Predictions of a model fitted to DFT for materials that may not exist (not simulated directly):

Li2Re3S6 in C2/c by ML-r²SCAN with spin–orbit coupling → coefficient α of the SOC-induced valence-band spin splitting 0.0000 eV Å
KAsP2O8 in P-3 by ML-r²SCAN with spin–orbit coupling → coefficient α of the SOC-induced valence-band spin splitting 0.0000 eV Å
Cu2VSe2S in C2/m by ML-r²SCAN with spin–orbit coupling → coefficient α of the SOC-induced valence-band spin splitting 0.0000 eV Å
Ca4BeS5 in Immm by ML-r²SCAN with spin–orbit coupling → coefficient α of the SOC-induced valence-band spin splitting 0.0000 eV Å
RbTmSiO4 in P21/m by ML-r²SCAN with spin–orbit coupling → coefficient α of the SOC-induced valence-band spin splitting 0.0000 eV Å
Rb2LiAs in Cmcm by ML-r²SCAN with spin–orbit coupling → coefficient α of the SOC-induced valence-band spin splitting 0.0000 eV Å
Cs2Hg3Cl8 in P2 by ML-r²SCAN with spin–orbit coupling → coefficient α of the SOC-induced valence-band spin splitting 0.0888 eV Å
RbCd4Ag2B12ClO23 in R3m by ML-r²SCAN with spin–orbit coupling → coefficient α of the SOC-induced valence-band spin splitting 0.0740 eV Å
Tl2GaNpO6 in Fm-3m by ML-r²SCAN with spin–orbit coupling → coefficient α of the SOC-induced valence-band spin splitting 0.0000 eV Å
Rb4Li2Te9Pt3S36 in C2/c by ML-r²SCAN with spin–orbit coupling → coefficient α of the SOC-induced valence-band spin splitting 0.0000 eV Å
SrSi(AsO4)2 in C2/m by ML-r²SCAN with spin–orbit coupling → coefficient α of the SOC-induced valence-band spin splitting 0.0000 eV Å
SrCdS2 in Pnma by ML-r²SCAN with spin–orbit coupling → coefficient α of the SOC-induced valence-band spin splitting 0.0000 eV Å
LiRa4V3O12 in Im-3m by ML-r²SCAN with spin–orbit coupling → coefficient α of the SOC-induced valence-band spin splitting 0.0000 eV Å
Na2Pb2Si2O7 in P-3 by ML-r²SCAN with spin–orbit coupling → coefficient α of the SOC-induced valence-band spin splitting 0.0000 eV Å
BaSrY2S5 in Cmcm by ML-r²SCAN with spin–orbit coupling → coefficient α of the SOC-induced valence-band spin splitting 0.0000 eV Å
SrLa4Si3O13 in P-3 by ML-r²SCAN with spin–orbit coupling → coefficient α of the SOC-induced valence-band spin splitting 0.0000 eV Å
C8H10Cl2 in C2/c by ML-r²SCAN with spin–orbit coupling → coefficient α of the SOC-induced valence-band spin splitting 0.0000 eV Å
Cs2SnSe2S in P-1 by ML-r²SCAN with spin–orbit coupling → coefficient α of the SOC-induced valence-band spin splitting 0.0000 eV Å
ordered Cs0.5Na0.5BH4 in R-3m by ML-r²SCAN with spin–orbit coupling → coefficient α of the SOC-induced valence-band spin splitting 0.0000 eV Å
Li2Zr3Sn2TeO14 in P21/c by ML-r²SCAN with spin–orbit coupling → coefficient α of the SOC-induced valence-band spin splitting 0.0000 eV Å
Fr3TlRh2S2O4 in P-1 by ML-r²SCAN with spin–orbit coupling → coefficient α of the SOC-induced valence-band spin splitting 0.0000 eV Å
CeMn2Tl4Br12 in P-31m by ML-r²SCAN with spin–orbit coupling → coefficient α of the SOC-induced valence-band spin splitting 0.0000 eV Å
BaSr2ZrNb4O15 in P2 by ML-r²SCAN with spin–orbit coupling → coefficient α of the SOC-induced valence-band spin splitting 0.0713 eV Å
Ta8Ga8Co8S35O5 in P1 by ML-r²SCAN with spin–orbit coupling → coefficient α of the SOC-induced valence-band spin splitting 0.0783 eV Å